# ML estimates for known or invented materials

| formula | space group | method | surface formation energy [J m-2] |
|---|---|---|---|
| SrTh2H6(01-11) | P-3m1 | ML-r²SCAN | 0.80 |
| Hg2PdAuO4F2(01-2) | P1 | ML-r²SCAN+rVV10 | 0.70 |
| GeAsF6·H2Pd(301) | Imma | ML-r²SCAN+rVV10 | 0.16 |
| Mg7CdHg2Se8S2(001) | P21212 | ML-r²SCAN+rVV10 | 0.45 |